Estimated by a model fitted to DFT

Q: What does ML-estimated HSE06 hybrid DFT give for the Cr$_{i}$–Cu$_{i}$ pair in alpha-quartz silicon(IV) oxide?
A: The binding energy for E$_F$ at the CBM (> 0 is attractive) is 0.56 eV.

Q: What does ML-predicted HSE06 hybrid DFT give for the C$_{N}$–Ca$_{Ga}$ pair in gallium mononitride?
A: The binding energy for neutral pair from neutral constituents (> 0 is attractive) is 0.76 eV.